Estimates, from a fitted model

For each compound: ML-estimated elastic constant c11 [GPa]; ML-estimated mean atomic volume [Å³]; ML-estimated highest phonon frequency [cm^-1]; ML-estimated total thermal conductivity [W/(m K)]; ML-estimated Debye temperature [K]
TbCo10Ti2: 225 12.9 320 15.0 367
EuHf0.83Nb0.17O3: 284 13.7 710 3.01 419
YFe2Br9: 22.3 31 290 1.05 137
Pd3Pt: 270 14.8 220 66 268
Hf0.89Al0.11: 169 22 220 11.8 238
YMn3Co2: 146 14.9 280 6.0 353
Sc6S: 115 23 330 5.7 367
Nb0.83Pt0.17: 310 17.4 270 16.8 325
HgAs6Se10: 42.5 25 280 0.76 175
NaLi3NiH6: 60 9.1 1500 12.4 540
Zn2Ge: 107 18.0 190 21.4 321
NaRu2N3O7: 61 12.9 1400 2.05 291
Ce0.48La0.52B6: 451 10.1 1200 48.6 723
Rb4HgCl6: 27.9 32 230 0.53 134
InAsS4: 36.2 25 420 2.06 203
Ru0.42Rh0.58: 498 13.6 250 94 503